Machine-learning estimates, not calculations

cubic germanium(100)/half-Heusler niobium iron antimonide (110) junction
functional: ML-r2SCAN+rVV10
work of interfacial separation: 2.63 J/m^2

nickel monoaluminide (110)/FeB-type titanium monosilicide (001) interface
functional: ML-r2SCAN+rVV10
remark: this method has passed no lab check, and failed one on pairs that react
work of separation (WoS): 2.83 J/m^2

cubic cesium chloride (110)/hexagonal indium nitride (11-20) junction
functional: ML-r2SCAN+rVV10
work of interfacial separation: 0.42 J/m^2

hexagonal manganese telluride (0001)/hexagonal molybdenum disulfide (0001) junction
functional: ML-r2SCAN+rVV10
work of interfacial separation: 0.21 J/m^2